Estimated by a model fitted to DFT

| Crystal | Space group | Case | Theory | Remark | Result |
|---|---|---|---|---|---|
| C (carbon) | Fd-3m, #227 | Be–Mo defect pair (BeC–MoC) | ML-HSE06 hybrid DFT | shallow levels aren't counted | transition level ε(0/1−) measured down from the CBM 1.14 eV |
| zircon-type hafnium silicate | - | Mo–H defect pair (Mo_Si–H_i) | ML-estimated HSE06 hybrid DFT | shallow levels aren't counted | transition level ε(2−/3−) measured down from the CBM 0.31 eV |
| m-zirconia | - | C–La defect pair (CZr–LaZr) | ML-HSE06 hybrid DFT | shallow levels aren't counted | transition level ε(1−/3−) measured down from the CBM 0.77 eV |
| diamond cubic Si | Fd-3m | Mg on Si's site next to Sn on Si's site | ML-estimated HSE06 hybrid DFT | shallow levels aren't counted | transition level ε(1+/0) measured down from the CBM 1.05 eV |